Rough figures, taken from calculations and perturbed at random.

Within the approximate DFT-HSE06 approximation, the (0/−) defect level above the top of the valence band for a vacancy of S next to interstitial H in 2H-MoS2 (P63/mmc) takes the value 0.8 eV.
With approximate DFT-r2SCAN, the upper-bound estimate of the three-dimensional migration energy barrier for Na migration by the interstitial mechanism in SnO2 (P42/mnm, rutile, charge +1) is 2.5 eV.
For the E_bind for neutral pair from neutral constituents (isolated defects minus complex) of a nitrogen–titanium defect pair (NO–TiGa) in beta-Ga2O3, approximate DFT-HSE06 yields 1.8 eV.
The grain boundary segregation free energy obtained with approximate DFT-r2SCAN for the Co host with Re solute at T = 450 K is -0.3 eV.
The E_bind for C_Si (q = 0) + Sn_Si (q = -1) ⇌ (C_Si–Sn_Si) (q = -1) (isolated defects minus complex) that approximate DFT-HSE06 assigns to a carbon–tin defect pair (CSi–SnSi) in alpha-quartz SiO2 (remark: the host may rearrange around C_Si–Sn_Si(-1)) is 1.03 eV.
Modelling AgTaF6(001) on top of TaON(100) with approximate r²SCAN+rVV10, one finds that the work of separation (WoS) is 1.4 J/m^2.
Going by approximate DFT-HSE06, the metastable (+/0) defect level below the bottom of the conduction band for a boron–vacancy defect pair (BGa–VAs) in zinc-blende GaAs (F-43m) (remark: B_Ga–v_As can rearrange into a lower defect) should be 0.6 eV.
